Rough figures, taken from calculations and perturbed at random

Within approximate HSE06, substitutional chlorine on the oxygen sublattice next to a H_i interstitial in α-Al2O3 (R-3c) (remark: a lower state of Cl_O–H_i(+3) may be missing) is found to have a transition level for +3/+2 relative to the VBM of 0.71 eV.